Estimates, from a fitted model

For each compound: ML-estimated thermal conductivity k [W/mK]; ML-estimated Young modulus [gigapascals]; ML-estimated ΔH_f [eV/atom]; ML-estimated shear modulus [GPa]; ML-estimated Debye temperature [K]
Sr0.95V0.05O3H4: 2.2 51 -1.6 20.1 396
Nd3GaNiO7: 2.1 160 -3.0 62 409
PrHoPd: 6.3 46 -0.66 16.5 162
Y2Cd3Si3P8: 3.6 100 -0.60 36.9 336
O12SSc6 (No. 148): 4.8 190 -3.5 72 608
Sr0.9292Ca0.0808Sn1.01Fe0.01Si0.98O5: 2.6 140 -2.8 55 464
Ag4MoO5: 0.8 37 -0.9 13.7 191
YLiSn: 3.0 100 -0.73 42.6 322
Li3Ca2IrO6: 3.0 120 -2.2 46.0 438
Cd0.96Be0.04Te: 2.8 39 -0.49 14.7 161
LaCu4As2: 6.0 100 -0.48 38.9 278
Ca4Sn3: 1.2 57 -0.68 23.4 248
Cu3NbS3.1Se0.9 (P-43m): 3.1 65 -0.69 26.6 283
MgFe4Se5: 2.6 53 -0.57 19.7 216
Tl9InTe6: 0.38 33 -0.31 12.5 112
LuSi2Pd5: 12 150 -0.9 54 279
GdSbS2O: 1.8 77 -1.8 30.9 247
CeOGdTe2: 1.1 66 -2.4 26.1 192
Sr3Al2P4: 2.4 80 -1.1 32.6 334
AgLaTi2O6: 1.5 190 -3.0 76 465
In6Ga5As11: 9 90 -0.33 34.7 273
Ca3Al2As4: 2.6 80 -1.1 33.6 317
C0.94B0.06: 240 562 0.03 245 1468
CaSiNiS4 (No. 62): 1.8 76 -1.2 29.5 351
LuO2Ga0.96Bi0.04: 9 140 -2.7 56 317
Er2Lu2Dy2C6O21: 2.1 130 -2.7 48.5 406
Li0.88Ag0.1Ga0.97In0.03Te2: 2.0 36 -0.67 13.7 188
Li3NbS3.95Ce0.05: 2.0 33 -1.3 13.0 285
YSiSe3: 2.2 48 -1.3 19.0 210
HoZnAsO: 2.9 110 -2.0 42.5 297
LuGa3(BO3)4: 5.4 210 -2.7 78 586
MgP2Zn2: 3.6 100 -0.55 41.5 388